# Predictions of a model fitted to DFT (not first-principles results)

We ran ML-RPBE on the (10-14) facet of PdTi8Ga4Te8 (space group #160) and found that its E_ad of Cl using RPBE is -1.61 eV. We ran ML-BEEF-vdW, on RPBE's structures on the (001) facet of D0a Cu3Al and found that its BEEF-vdW sulfur adsorption energy E_ads is -1.26 eV. When the (0001) facet of Pd6PtZn2 (space group #187) is calculated with ML-RPBE, the E_ad of H using RPBE is -0.45 eV. When the (001) surface of Ag2NiSnSe4 (space group Pc) is calculated with ML-RPBE, the E_ad of H using RPBE is 0.29 eV. We ran ML-DFT (r2SCAN) on the (111) facet of VPd3 (space group #221) and found that its NH3 adsorption energy (r2SCAN) is -1.09 eV. We ran ML-DFT (r2SCAN) on the (010) facet of Sr2ZnTaO6 (space group #14) and found that its r²SCAN ΔE_ads(H) is -2.31 eV. We ran ML-RPBE on the (100) facet of PtMg (space group #12) and found that its E_ad of H using RPBE is -0.43 eV. We ran ML-DFT (r2SCAN) on the (0001) facet of PtS2 (space group #164) and found that its r²SCAN ΔE_ads(N) is 2.64 eV. When the (001) facet of MgPdAu6 (space group #139) is calculated with ML-RPBE, the energy of adsorption of CO (GGA-RPBE) is -0.22 eV. We ran ML-RPBE on the (110) facet of Th (space group #139) and found that its E_ad of H using RPBE is -0.49 eV. We ran ML-RPBE on the (100) facet of FeGeS (space group #198) and found that its E_ad of N using RPBE is 0.85 eV. When the (100) facet of Ga2Te3 (space group #12) is calculated with ML-DFT (r2SCAN), the OH adsorption energy (r2SCAN) is 1.00 eV. When the (101) facet of K2Sr8Te9 (space group #129) is calculated with ML-RPBE, the E_ad of H using RPBE is 1.02 eV. We ran ML-DFT (r2SCAN) on the (0001) surface of LiNi3Ga4 (space group R-3m) and found that its r²SCAN ΔE_ads(F) is -1.57 eV. We ran an ML model of the study of adsorption in HSE06+D4 (starting from r2SCAN's structures) on the (103) facet of V2CuAl (space group #139) and found that its energy change on hydrogen adsorption using the HSE06 hybrid functional with Grimme's D4 dispersion is -1.08 eV. When the (10-14) facet of Ca4IrO6 (space group #167) is calculated with an ML model of the study of adsorption in HSE06+D4 (starting from r2SCAN's structures), the energy change on hydrogen adsorption using the HSE06 hybrid functional with Grimme's D4 dispersion is -1.24 eV. We ran ML-DFT (r2SCAN) on the (001) surface of PbPAsF (space group P4/nmm) and found that its r²SCAN ΔE_ads(H) is 0.56 eV. We ran an ML model of the study of adsorption in HSE06 (starting from r2SCAN's structures) on the (10-1) facet of Y2RhZn (space group #11) and found that its HSE06 adsorption energy of CH3 is 0.20 eV. We ran ML-RPBE on the (11-20) facet of CePd2Zn (space group #194) and found that its E_ad of O using RPBE is -1.86 eV. We ran ML-RPBE on the (110) facet of Pd13P3 (space group #227) and found that its energy of adsorption of OH (GGA-RPBE) is 0.31 eV. We ran ML-DFT (r2SCAN) on the (2-1-11) facet of Sc3Ti6N8 (space group #162) and found that its HCOO adsorption energy (r2SCAN) is -3.53 eV. When the (10-11) facet of FNb3 (space group #166) is calculated with ML-DFT (r2SCAN), the OH adsorption energy (r2SCAN) is -2.04 eV. When the (001) facet of NiRh2Ga3 (space group #123) is calculated with ML-RPBE, the E_ad of H using RPBE is -0.14 eV. We ran an ML model of the study of adsorption in HSE06 (starting from r2SCAN's structures) on the (01-15) facet of Na4In3AsS8 (space group #166) and found that its E_ad of O using HSE06 is 1.98 eV.